# Properties predicted by machine learning for real and hypothetical materials (not calculations)

We ran ML-r²SCAN+rVV10 on Ca3Rh (No. 63) and found that its formation energy per atom is -0.26 eV atom⁻¹.

We ran ML-DFT-r2SCAN on Al4MgCaCu2 (R-3m) and found that its formation energy per atom is -0.18 eV atom⁻¹.

We ran ML-DFT-r2SCAN on V4AlC2S (No. 187) and found that its formation energy per atom is -0.73 eV atom⁻¹.

When Ni16AlSi7O32 (Cm) is calculated with ML-r²SCAN+U, the formation energy per atom is -1.99 eV atom⁻¹.

When Os3Mn3Cd (I4mm) is calculated with ML-DFT-r2SCAN, the formation energy per atom is 0.05 eV atom⁻¹.

We ran ML-DFT-r2SCAN on Mg6Co16Sn7 (Fm-3m) and found that its formation energy per atom is 0.04 eV atom⁻¹.

We ran ML-r²SCAN+U on LuNiO2 (No. 12) and found that its formation energy per atom is -2.54 eV atom⁻¹.

We ran ML-DFT-r2SCAN on PdRh7In2As2 (I4/mmm) and found that its formation energy per atom is -0.30 eV atom⁻¹.